1. YSc2P2 (I4/mmm, no. 139): ML-r2SCAN+rVV10 shear modulus G 55 GPa
2. amorphous Al46Cu45Zr9 oxide: ML-r2SCAN+rVV10 (remark: a learned potential made the glass) E 116 GPa
3. Ag2Zn2SiSe3S2 (C2, no. 5): ML-DFT (r2SCAN) formation energy from the elements -0.6 eV/atom
4. Cs2UO2Se2 (C2/m, no. 12), V_Cs⁰, Cs-rich: ML-r2SCAN+U formation energy E_f 4.1 eV